Estimated by a model fitted to DFT

| Formula | Functional | Remark | Result |
|---|---|---|---|
| Nb(110)/trigonal SiO2(10-10) junction | surrogate r²SCAN+rVV10 | this method failed a lab check: work of separation | work per unit area to separate the interface into two free surfaces 3.36 J/m^2 |
| Nb21S8(110)/Nd(0001) junction | surrogate r²SCAN+rVV10 | - | work per unit area to separate the interface into two free surfaces 2.82 J/m^2 |
| I4/mcm Mo5Ge3(101) on P4/mbm YB4(110) | surrogate r²SCAN+rVV10 | - | work per unit area to separate the interface into two free surfaces 3.3 J/m^2 |
| NbSi2(0001)/Mg(0001) junction | surrogate r²SCAN+rVV10 | - | work per unit area to separate the interface into two free surfaces 2.06 J/m^2 |
| Ag(100)/Zr2Si(001) junction | surrogate r²SCAN+rVV10 | - | work per unit area to separate the interface into two free surfaces 2.99 J/m^2 |
| LaRh2(110)/Hf5Ge3(10-10) junction | surrogate r²SCAN+rVV10 | - | work per unit area to separate the interface into two free surfaces 4.82 J/m^2 |
| TaGe2(0001)/Cs(111) junction | surrogate r²SCAN+rVV10 | - | work per unit area to separate the interface into two free surfaces 0.81 J/m^2 |
| MoSi2(001)/GaAs(110) junction | surrogate r²SCAN+rVV10 | this method failed a lab check: work of separation | work per unit area to separate the interface into two free surfaces 1.25 J/m^2 |
| Ru(0001)/HoTe(100) junction | surrogate r²SCAN+rVV10 | - | work per unit area to separate the interface into two free surfaces 2.47 J/m^2 |
| I4/mcm Co2B(101) on I41/amd Mo2N(100) | surrogate r²SCAN+rVV10 | - | work per unit area to separate the interface into two free surfaces 3.85 J/m^2 |
| LaNbO4(22-1)/SnS(100) junction | surrogate r²SCAN+rVV10 | - | work per unit area to separate the interface into two free surfaces 0.49 J/m^2 |
| P21/m PbTi3O7(100) on F-43m GaP(110) | surrogate r²SCAN+rVV10 | - | work per unit area to separate the interface into two free surfaces 0.95 J/m^2 |
| MgF2(100) with a Zn(0001) overlayer | surrogate r²SCAN+rVV10 | this method failed a lab check: a work of adhesion's change between two substrates | reversible work per unit area to separate the interface into two free surfaces 0.24 J/m^2 |
| C54-type TiSi2(001) with a Fe(110) overlayer | surrogate r²SCAN+rVV10 | this method has passed no lab check, and failed one on pairs that react | reversible work per unit area to separate the interface into two free surfaces 4.63 J/m^2 |
| P212121 Ag2SiO3(011) on Fm-3m NaI(110) | surrogate r²SCAN+rVV10 | - | work per unit area to separate the interface into two free surfaces 1.1 J/m^2 |
| Zr2InN(0001)/Nb5Si3(101) junction | surrogate r²SCAN+rVV10 | - | work per unit area to separate the interface into two free surfaces 3.86 J/m^2 |